ML-HSE06 with spin–orbit coupling gives the CdS/GaAsSb (Sb fraction 0.125) interface, coherently strained to (001)-oriented GaAs (remark: this method failed a lab check) an electron barrier from the first layer into the second of 0.53 eV.